According to ML-r²SCAN+rVV10, monolayer BiOCl on Nb(100) has a unrelaxed work of separation of 1.13 J/m².
According to ML-r²SCAN+rVV10, a Sc (10-10) contact to single-layer Bi2Se3 has a unrelaxed work of separation of 6.10 J/m².
At the ML-r²SCAN+rVV10 level, an Ag (110) contact to single-layer InSe shows a unrelaxed work of separation of 0.62 J/m².
At the ML-r²SCAN+rVV10 level, monolayer GaSe on Pd(111) shows a unrelaxed work of separation of 1.13 J/m².
According to ML-r²SCAN+rVV10, monolayer ZrS2 on Au(100) has a unrelaxed work of separation of 0.73 J/m².
According to ML-r²SCAN+rVV10, a TiSe2 contact to single-layer PtTe2 has a unrelaxed work of separation of 0.30 J/m².
At the ML-r²SCAN+rVV10 level, monolayer WSSe (Se side down) on Al(111) shows a unrelaxed work of separation of 0.38 J/m².
According to ML-r²SCAN+rVV10, monolayer PdSe2 on NiSi2(111) has a unrelaxed work of separation of 1.84 J/m².
At the ML-r²SCAN+rVV10 level, monolayer WSe2 on In(101) shows a unrelaxed work of separation of 0.39 J/m².
At the ML-r²SCAN+rVV10 level, a TiSe2 contact to single-layer MoTe2 shows a unrelaxed work of separation of 0.30 J/m².
At the ML-r²SCAN+rVV10 level, monolayer ZrNCl on TaS2 shows a unrelaxed work of separation of 0.24 J/m².
At the ML-r²SCAN+rVV10 level, monolayer WS2 on Ni(111) shows a unrelaxed work of separation of 1.23 J/m².
According to ML-r²SCAN+rVV10, monolayer MoSi2N4 on Cu(100) has a unrelaxed work of separation of 0.50 J/m².
According to ML-r²SCAN+rVV10, a TaN (100) contact to single-layer PdSe2 has a unrelaxed work of separation of 3.73 J/m².
According to ML-r²SCAN+rVV10, a Sc (10-10) contact to single-layer h-BN has a unrelaxed work of separation of 1.22 J/m².
At the ML-r²SCAN+rVV10 level, a Td-WTe2 contact to single-layer GeS shows a unrelaxed work of separation of 0.30 J/m².
At the ML-r²SCAN+rVV10 level, an IrO2 (110) contact to single-layer arsenene shows a unrelaxed work of separation of 2.10 J/m².
According to ML-r²SCAN+rVV10, monolayer ZrS2 on Ag(100) has a unrelaxed work of separation of 0.88 J/m².
According to ML-r²SCAN+rVV10, an Al (100) contact to single-layer GaS has a unrelaxed work of separation of 0.27 J/m².
According to ML-r²SCAN+rVV10, a Ru (10-10) contact to single-layer MoS2 has a unrelaxed work of separation of 1.84 J/m².
At the ML-r²SCAN+rVV10 level, a Tl (10-10) contact to single-layer Bi2Se3 shows a unrelaxed work of separation of 0.49 J/m².
According to ML-r²SCAN+rVV10, a TiN (110) contact to single-layer ZrNCl has a unrelaxed work of separation of 1.18 J/m².
At the ML-r²SCAN+rVV10 level, a Cr (100) contact to single-layer HfSe2 shows a unrelaxed work of separation of 2.44 J/m².
At the ML-r²SCAN+rVV10 level, a Zn (10-10) contact to single-layer Bi2Se3 shows a unrelaxed work of separation of 0.42 J/m².